This document contains no calculations or measurements, only machine-learned estimates of what each named method would give. Some random noise has been added.

Note that the ML-HSE06 binding energy for the Ru_i defect as a nearest neighbour of one Ni atom in an interstitial position in Si (Fd-3m) (remark: all defects neutral) is about 1.2 eV.
At the ML-r2SCAN level, the segregation energy (negative when the best interface site is more stable than a site inside the semiconductor) for an extra Hf atom between lattice sites at the Si(001) face beneath a layer of LaGe (remark: an idealized interface) is -2.07 eV.
ML-HSE06 puts the defect binding energy (pair and separate parts all uncharged, positive means bound) for an extra Cr atom between lattice sites with one B atom in place of a host Al atom as its nearest neighbour in AlAs at 0.8 eV.
The ML-r2SCAN number for the dopant segregation energy (positive if the dopant prefers the semiconductor interior to every interface site) of Bi on the Si sublattice at an interface site in the Li (bcc)/SiGe(001) stack (remark: an idealized interface) is about -1.4 eV.
With the ML-HSE06 functional, the pair binding energy (energy of the isolated neutral defects minus that of the neutral pair) for Ta occupying one Ti site in the first coordination shell of F on the O sublattice in TiO2 (I41/amd) works out to 0.8 eV.
If ML-r2SCAN is used for the Ir2Si/Si(110) heterointerface hosting a single F interstitial (remark: an idealized interface), the resulting interface segregation energy is about -0.4 eV.
[ML-HSE06] The defect binding energy (pair and separate parts all uncharged, positive means bound) for the Se_Ge substitutional defect and interstitial H side by side in germanium is 1.29 eV.
Our ML-r2SCAN estimate of the film-substrate work of separation (including relaxation, with the impurity remaining on the surface where it is more stable) for anti-CdI2-type Nb2C(01-11) covered first with 2.3e14 Cr atoms per square centimetre and then with Ir(001) (remark: not checked against measurements) is 4.1 J/m2.
The ML-HSE06 value of the defect binding energy (pair and separate parts all uncharged, positive means bound) for the Hf vacancy adjacent to Ga on the Si sublattice in HfSiO4 is -0.3 eV.
Entry for Cu(001)/Pd2Si(11-21) (Fe2P structure) with 8.5e14 atoms/cm² of F between film and substrate (remark: not checked against measurements): ML-r2SCAN relaxed work of adhesion = about 0.58 J/m².
For reference, the ML-HSE06 pairwise binding energy for a pair of adjacent defects in rutile TiO2 comprising As substituting for O and the Pt_Ti substitutional defect (remark: all defects neutral) is 1.1 eV.
In the case of the Co interstitial at the boundary between Si(001) and a film of Re2P (relaxed from COD 9009204) (remark: an idealized interface), the bulk-to-interface segregation energy from ML-r2SCAN is about -2.20 eV.
Modelling the Co interstitial in the first coordination shell of substitutional Cd on the La site in LaAlO3 (R-3c) with ML-HSE06, one finds that the pair binding energy (neutral charge states, negative if unbound) is 5.09 eV.
Turning to orthorhombic Si2N2O with Sb at a site normally held by Si sitting right next to one Ru atom in an interstitial position, the ML-HSE06 binding energy (drop in energy from two distant neutral defects to one neutral pair) amounts to 2.61 eV.
Property: trapping energy (energy released when the neutral cluster binds one more neutral interstitial); system: one Sc atom in an interstitial position bound to the vacancy-centred AlV cluster in Si; ML-HSE06 value: about 2.5 eV.
This section concerns the nearest-neighbour configuration of Na occupying one B site and the Mn_B substitutional defect in BN (F-43m), whose defect binding energy (pair and separate parts all uncharged, positive means bound) in ML-HSE06 is 0.8 eV.
The value we adopt for the ML-r2SCAN best-site segregation energy (interface minus semiconductor interior) of an extra Mo atom between lattice sites at the buried interface of Sb-covered Si(001) (remark: an idealized interface) is -0.6 eV.
